compound & space group & method & remark & ω_max(Γ) [cm^-1] \\
\hline
IrRuSe2O8 & R3 & ML-r2SCAN+rVV10 & without LO-TO splitting & 805 \\
SmFeO3 & P-421m, tetragonal & ML-r2SCAN+U & without LO-TO splitting & 675 \\
Rb2ZnSnO4 & C2221, orthorhombic & ML-r2SCANh & without LO-TO splitting & 730 \\
FeGe2 & Cmcm, orthorhombic & ML-r²SCAN & without LO-TO splitting & 296 \\
Rb2S5 & Cmcm, orthorhombic & ML-r2SCAN+rVV10 & without LO-TO splitting & 527 \\
K5MgSnTe24Ir9 & C2/m, monoclinic & ML-r²SCAN & without LO-TO splitting & 227 \\
MgMnScO4 & C2/m, monoclinic & ML-r2SCAN+U & without LO-TO splitting & 681 \\
Nb3V21PdRh7C8 & Pm, monoclinic & ML-r²SCAN & without LO-TO splitting & 693 \\
Mg12Cd2SnTe16 & Imm2 & ML-r2SCAN+rVV10 & without LO-TO splitting & 289 \\
Sr2Zn(OH)6 & P21/c, monoclinic & ML-r²SCAN & without LO-TO splitting & 3775 \\
TePd2Au6F24 & P21/c, monoclinic & ML-r²SCAN & without LO-TO splitting & 671 \\
BaAl2InBiTeO10 & C2/c, monoclinic & ML-r²SCAN & without LO-TO splitting & 798 \\
CsAlVO(PO4)2·H2O & P21/c, monoclinic & ML-r2SCAN+U & without LO-TO splitting & 3541 \\
Cu2CdGeTe4 & I-42m & ML-r2SCAN+rVV10 & without LO-TO splitting & 224 \\
Rb2PtTeO5 & P21/m & ML-B3LYP & without LO-TO splitting & 745 \\
Nd2Hf2O7 & Fd-3m & ML-r²SCAN & without LO-TO splitting & 775 \\
Na2PuZr2S6 & C2/m, monoclinic & ML-r²SCAN & without LO-TO splitting & 310 \\
LuBi2O4Br & P4/mmm & ML-r²SCAN & without LO-TO splitting & 549 \\
Cs5KCl6 & I-42m, tetragonal & ML-r2SCAN+rVV10 & without LO-TO splitting & 172 \\
Ni2TiSb & P63/mmc, hexagonal & ML-r²SCAN & without LO-TO splitting & 256 \\
AgGaTeO & Cc, monoclinic & ML-r2SCAN+rVV10 & without LO-TO splitting & 594 \\
PdZn15 & P-6m2, hexagonal & ML-r²SCAN & without LO-TO splitting & 215 \\
Li2Ca3Gd6Sc6O23 & P1, triclinic & ML-r²SCAN & without LO-TO splitting & 694 \\
CuNi7O2F12 & P-1 & ML-r2SCAN+U & without LO-TO splitting & 627 \\